compound; space group; functional; RI (long-wavelength limit)
triclinic C9H3Cl5O2; P-1; ML-r²SCAN+rVV10 shifted to the HSE06 gap; 1.81